A fitted model's guesses for known or invented materials (not first-principles results).

| Formula | Symmetry | System | Method | Remark | ε(+1/0) − E$_v$ [eV] |
|---|---|---|---|---|---|
| Tl2HgSiTe4 | Pmn21 | Hg on Tl's site | ML-hybrid DFT (HSE06) | further charges may be stable | 0.8 |
| CuNbS3 | Pnma | Al on S's site | ML-hybrid DFT (HSE06) | further charges may be stable | 0.7 |
| BaAgSb | P6$_3$/mmc | Mn$_{Sb}$ | ML-hybrid DFT (HSE06) | further charges may be stable | 0.0 |
| CdInPS | R3m | O on P's site | ML-hybrid DFT (HSE06) | further charges may be stable | 1.5 |
| BeZnGe2As4 | I-4 | Fe on Zn's site | ML-r2SCAN with HSE06 band edges | further charges may be stable | 0.1 |
| Y$_3$InO$_6$ | Cmc2$_1$ | V$_{O}$ | ML-hybrid DFT (HSE06) | further charges may be stable | 3.5 |
| Ga$_2$O$_3$ | C2/m | Ni$_{Ga}$ | ML-DFT (r2SCAN) | further charges may be stable | 1.4 |
| alpha-Li$_2$O | - | Al$_{Li}$ | ML-hybrid DFT (HSE06) | further charges may be stable | 5.4 |
| CdSe | Fm$\bar{3}$m | F$_{Se}$ | ML-r2SCAN with HSE06 band edges | further charges may be stable | 0.6 |
| Y$_4$In$_2$O$_9$ | P$\bar{3}$c1 | V$_{O}$ | ML-r2SCAN with HSE06 band edges | further charges may be stable | 3.3 |
| CdV$_2$O$_6$ | C2/m | C$_{O}$ | ML-r2SCAN with HSE06 band edges | further charges may be stable | 2.6 |
| B$_4$As$_2$O$_9$ | P3 | B$_{i}$ | ML-hybrid DFT (HSE06) | further charges may be stable | 3.1 |
| ZnLi2GeS4 | I-4, tetragonal | S-on-Ge antisite | ML-DD-RSH-CAM | further charges may be stable | 1.8 |
| YCuSe$_2$ | P2$_1$/c | I$_{Se}$ | ML-r2SCAN with HSE06 band edges | further charges may be stable | 1.7 |